Estimated by a model fitted to DFT

{"compound": "P-6m2 GaSe(0001) on P63/mmc K3P(10-10)", "method": "ML-r2SCAN+rVV10", "work of separation (WoS) [J/m^2]": 0.32}